Estimates, from a fitted model

# ML-estimated characteristic Debye temperature [K]
hexagonal NbRe2 (space group P63/mmc, hexagonal): 310
SrAl0.52Ga0.48Ge: 281
Pd0.1Rh0.9: 440
Ta3BaTe6: 156
Sm2.3Cd0.7Ge2: 286
B2GeW5: 404
potassium triiodide: 97.0
Tb3Pd3Pb3Ga8Rh3: 256
Nb4Fe3B6C2: 678
ZrO3: 510
Ga(MnSn)6: 310
Li5La7Ga11: 286
Zn3Si2Te6: 185
CeMgPO: 384
ClMg: 336
CuP: 346